{"formula": "TiN(001) on ReB2(10−10) (rhenium diboride structure)", "xc": "ML-r2SCAN+rVV10", "remark": "this method failed a lab check", "work of separation (WoS) [J m⁻²]": 2.53}
{"formula": "osmium (0001)/rock salt-structured vanadium carbide (110)", "xc": "ML-r2SCAN+rVV10", "remark": "this method failed a lab check", "work of separation (WoS) [J m⁻²]": 5.49}
{"formula": "calcium (111)/rhombohedral perovskite-structured lanthanum aluminate (10−10)", "xc": "ML-r2SCAN+rVV10", "remark": "this method failed a lab check", "work of separation (WoS) [J m⁻²]": 1.26}
{"formula": "Pt(001) on ZrC(001) (rock salt structure)", "xc": "ML-r2SCAN+rVV10", "remark": "this method failed a lab check", "work of separation (WoS) [J m⁻²]": 3.69}
{"formula": "osmium (0001)/fluorite-structured barium fluoride (111)", "xc": "ML-r2SCAN+rVV10", "remark": "this method failed a lab check", "work of separation (WoS) [J m⁻²]": 0.59}
{"formula": "iron (110)/zirconia (001) (tetragonal zirconia type)", "xc": "ML-r2SCAN+rVV10", "remark": "this method failed a lab check", "work of separation (WoS) [J m⁻²]": 1.85}
{"formula": "molybdenum (110)/titanium disilicide (010) (C54 type)", "xc": "ML-r2SCAN+rVV10", "remark": "this method failed a lab check", "work of separation (WoS) [J m⁻²]": 4.31}
{"formula": "nickel monoaluminide (110)/lithium niobate-structured lithium tantalate (10−10)", "xc": "ML-r2SCAN+rVV10", "remark": "this method failed a lab check", "work of separation (WoS) [J m⁻²]": 1.04}